Estimates, from a fitted model

# ML-estimated lattice parameter a [Å]; ML-estimated Debye temperature θ_D [kelvin]; ML-estimated compression modulus [GPa]; ML-estimated atomic volume [Å³]
hexagonal Ce₃NiSb₅ (space group P6₃/mcm) = 7.95, 224, 72, 26.3
hexagonal YIn₂As₂ (space group P6₃/mmc) = 4.153, 251, 61, 26.2
La2B6Co21 (space group Fm-3m) = 10.36, 417, 190, 11.10
hexagonal GdSiAu (space group P6₃mc) = 4.278, 265, 100, 20.4
Ta5Sn3 (space group I4/mcm) = 7.68, 253, 160, 19.13
rhombohedral Ba₆Ir₂N₆O (space group R3̄) = 9.35, 217, 61, 21.4
hexagonal Sr₀.₁Ba₂.₉SbBO₃ (space group P6₃/mmc) = 5.932, 241, 42, 23.8
rhombohedral Ge₀.₁₁Sn₀.₈₉Bi₂O₄ (space group R3̄m) = 8.07, 254, 74, 15.77